Pd3SnO8 (space group C2/m), (20-3) surface / an ML model of the study of adsorption in HSE06+D4 (starting from r²SCAN's structures) / fluorine adsorption energy E_ads at the HSE06-D4 level: 1.12 eV
scandium(III) sulfide (space group C2/m, monoclinic), Fe_{Sc} defect / ML-r²SCAN with HSE06 band edges (remark: further charges may be stable) / transition level ε(−/0) measured from the VBM: 1.25 eV
Sr0.5Pb0.5HfO3/Y0.5Bi0.5ScO3 interface (substrate: SrTiO3(001)) / an ML model of a dielectric-dependent hybrid with spin–orbit coupling (remark: this method failed a lab check) / valence-band offset (Sr0.5Pb0.5HfO3 minus Y0.5Bi0.5ScO3): -0.13 eV
Ca4Pt3TiO12 (space group R-3) / ML-r²SCAN / estimated VBM–CBM gap: 2.04 eV
Zr-Ti-Mn compound ZrTiMn4 (space group P63mc, hexagonal) / ML-r²SCAN / mean linear CTE at 300 K: 11.4 ppm/°C
monolayer WSSe (S side down) on Ag(100) / ML-r²SCAN+rVV10 with HSE06 band edges (remark: this method failed a lab check) / ΦBn: 0.39 eV
bcc molybdenum, dilute-limit Sb incorporation / ML-r²SCAN / enthalpy of solution from the pure element: 0.73 eV
Sr5Ir4As4Br2Al4 (space group I4/mmm, tetragonal) / ML-r²SCAN+rVV10 / enthalpy of formation: -1.18 eV/atom
glassy SiMgON (28.8 at.% Si, 12.3 at.% Mg, 37.1 at.% O and 21.8 at.% N) / ML-HSE06 (remark: a learned potential made the glass) / estimated bandgap energy with band tails included: 4.30 eV
tantalum nickel phosphide Ta4NiP (space group Cccm, orthorhombic), P/Ni site exchange, charge: 0 / ML-r²SCAN / formation energy of a close antisite pair: 1.31 eV
barium cobalt rhenium oxide BaCoReO6 (space group P312, trigonal) / ML-HSE06 / high-frequency dielectric constant: 4.66
CrH2As3N10·2H2O (space group P2/c, monoclinic) / ML-r²SCAN+U+rVV10 and HSE06 / high-frequency dielectric constant: 3.48
thorium carbide ThC6 (space group Pm-3m, cubic), (111)-oriented surface / ML-r²SCAN / E_surf: 0.82 J/m2
Y6GeSe5 (space group C2/m, monoclinic) / ML-PBEsol with spin–orbit coupling / bulk resistivity at room temperature: 23.6 μΩ cm
Li4NiWO6 (space group C2) / ML-r²SCAN+U / estimated VBM–CBM gap: 3.31 eV
MgSb2O6 (space group P-31m) / ML-r²SCAN / hole mass: 3.9 m₀
glassy hafnium boron scandium oxide (Hf0.8B0.14Sc0.06O1.9) / ML-r²SCAN+rVV10 (remark: a learned potential made the glass) / elastic modulus: 141 GPa
Sr-Mg-Cu compound Sr2Mg12Cu7 (space group P-6, hexagonal) / ML-r²SCAN+rVV10 / bulk modulus B0: 50.5 GPa
Zn3BeSe4 (space group I-42m), Be migration by the interstitial mechanism, charge: 1, path: the easiest / ML-r²SCAN on a learned potential's paths / activation energy for migration: 0.80 eV
β-AlIn0.25Ga0.75O3/β-Al1.25In0.25Ga0.5O3 interface (substrate: β-Al0.25In0.25Ga1.5O3(010)) / an ML model of a dielectric-dependent hybrid with spin–orbit coupling (remark: this method failed a lab check) / valence-band offset (β-AlIn0.25Ga0.75O3 minus β-Al1.25In0.25Ga0.5O3): 0.06 eV
Sc2Sb on InGaP2(001) / ML-r²SCAN with HSE06 band edges (remark: this method failed a lab check) / ΦBn: 0.56 eV
crystalline Ti3MoN4/a-HfO2 gate stack / ML-r²SCAN (remark: a learned potential made the glass) / unrelaxed interfacial separation energy per unit area: 1.86 J/m2
glassy hafnium silicon titanium zirconium oxide (Hf0.68Si0.14Ti0.11Zr0.07O2) / ML-r²SCAN (remark: a learned potential made the glass) / static dielectric constant: 17.2
CsLiAu2 (space group I-42d), at 300 K / ML-r²SCAN / lattice thermal conductivity without isotope scattering: 0.41 W/m·K